All results below come from a machine-learned surrogate that estimates what the named method would give; none is a calculation or measurement. Some random noise has been added.

According to estimated HSE, the overall binding energy for a vacancy decorated with one In and two As on adjacent substitutional sites in diamond cubic Si (remark: all defects neutral) equals 5.0 eV.
Density functional theory with estimated HSE puts the pairing energy for neutral pair from neutral constituents (positive means attraction) for a complex of a substitutional Cl atom and a substitutional Pt atom (ClSi–PtSi) in diamond cubic silicon (Fd-3m) at about 1.62 eV.
Method: estimated HSE; property: interstitial detachment energy (cost of moving the added interstitial far from the cluster, all species neutral); structure: the defect in diamond-cubic germanium made by adding the Pd interstitial to the Ga3V complex; value: about 3.6 eV.
For Re on Ge's site next to W on Ge's site in diamond-cubic Ge (Fd-3m), the binding energy of the complex (neutral defects, positive = bound) expected from estimated HSE is 1.48 eV.
Estimated HSE E_bind (positive means attraction) for neutral pair from neutral constituents for a pair made of gold substituting for silicon and gold substituting for germanium (Au_Si–Au_Ge) in zinc-blende SiGe (#216, ordered arrangement of the alloy atoms): about 0.8 eV.
According to estimated HSE, the binding energy (positive if they attract) (between neutral defects) for the Ti–P complex (Ti_i–P_Si) in Si-I equals about 0.89 eV.
Density functional theory with estimated HSE puts the binding energy (neutral pair from neutral constituents, positive = bound) for Ru on Si's site next to Zn on Ge's site in zinc-blende SiGe (F-43m, an ordered alloy) at 0.51 eV.
For a dopant-vacancy complex of composition P2Al2V in Ge, we find the estimated HSE vacancy-dopant cluster binding energy (amount by which the neutral cluster lies below all its isolated neutral parts) to be 3.57 eV.
Note on a gold–palladium defect pair (Au_i–Pd_Si) in zinc-blende Si0.5Ge0.5 (chemically ordered alloy): complex binding energy (> 0 is attractive) for neutral pair from neutral constituents with estimated HSE is 1.70 eV.
The binding energy Eb (positive = bound) for neutral defects obtained with estimated HSE for Pd at a substitutional site next to P at a substitutional site (Pd_Si–P_Si) in Si-I is about 1.9 eV.
Based on estimated HSE, the association energy for neutral pair from neutral constituents (energy released on pairing) for the complex formed by a Ni interstitial defect and a Be substitutional on Si in zinc-blende Si0.5Ge0.5 (ordered arrangement of the alloy atoms) is estimated at 1.4 eV.
